Neural-network predictions for real and hypothetical materials (not first-principles results).

According to ML-r2SCAN meta-GGA, Li2U4Mo4O25 [C2/c] has an enthalpy of formation of -2.7 eV/atom.

According to ML-r2SCAN meta-GGA, Pa2AmO7 [R-3m] has an enthalpy of formation of -3.6 eV/atom.